Surrogate-model predictions for possibly hypothetical materials

ML-DFT-r2SCAN gives cubic Au₉Pd₄ in P-43m, No. 215 an estimated band gap with spin-orbit coupling of 0.00 eV.